Approximate values from a learned model for possibly hypothetical materials

Calculations on Cu at an interstitial site in Ca7MnN6 in Pbcn, no. 60 with ML-HSE (remark: further charges may be stable) yield a (0/1+) level relative to the valence band maximum of 1.42 eV.
With an ML model of a dielectric-dependent hybrid+SOC, we obtain for a K0.5Na0.5TaO3/SrTiO3 heterostructure, coherently strained to (001)-oriented LaScO3 (remark: this method failed a lab check) a valence band step from SrTiO3 to K0.5Na0.5TaO3 of -0.34 eV.
With ML-HSE, we obtain for CaIn2N4Sr2 in Cm, no. 8 an estimated energy band gap of 1.36 eV.
Calculations on the Au(001)–Nb-terminated Nb2AlC(0001) interface with ML-r²SCAN+rVV10 (remark: this method failed a lab check) yield an ideal work of separation of 4.33 J m⁻².
With ML-r²SCAN, we obtain for the Pa–H antisite pair in PaO2(OH)·3H2O in P-1, no. 2 (charge: 0) an E_f (close antisite pair) of 4.75 eV.
Calculations on Fe substituting for Sn in As6Ca5Sn2 in Pbam, no. 55 with ML-r²SCAN+rVV10 with HSE06 band edges (remark: further charges may be stable) yield a (0/1+) level relative to the valence band maximum of 0.07 eV.
Calculations on Co2ErIn in Fm-3m, no. 225 with ML-r²SCAN+rVV10 yield a bulk modulus B of 98 GPa.
Calculations on Al2B6Ga2Se15 in P-62m, no. 189 with ML-r²SCAN yield an electronic part of the relative permittivity (εel) of 5.98.
Calculations on CoFe4Pt in C2/m, no. 12 with ML-r²SCAN yield an estimated energy band gap of 0.00 eV.
Calculations on La20Pb9Se4Sr3 in P63/mcm, no. 193 with ML-r²SCAN yield an enthalpy of formation of -1.00 eV per atom.
With ML-r²SCAN, we obtain for the (21-30) surface plane of C5SbTi6 in P63/mmc, no. 194 a surface energy γ of 2.01 J m⁻².
With ML-r²SCAN with HSE06 band edges, we obtain for Ni substituting for Al in ordered AlAs0.5Sb0.5 in P-4m2, no. 115 (growth conditions most conducive to defect formation) (remark: further charges may be stable) a formation energy (EF = Eg/2) of 2.08 eV.
With ML-r²SCAN+rVV10, we obtain for amorphous Sb46Zn33Ge21 oxide (remark: a learned potential made the glass) a tensile modulus of 86 GPa.
Calculations on orthorhombic PtSi(100)/tetragonal SrHCl(001) with ML-r²SCAN+rVV10 with HSE06 band edges (remark: this method failed a lab check) yield a Schottky barrier Φn of 2.58 eV.
With ML-HSE, we obtain for Fe7Ta3O18 in P312 an estimated energy band gap of 3.20 eV.
Calculations on Ca9In33Sc3W in Fm-3m, no. 225 with ML-r²SCAN (remark: without LO-TO splitting) yield a highest phonon wavenumber at q = 0 (without LO–TO splitting) of 207 cm⁻¹.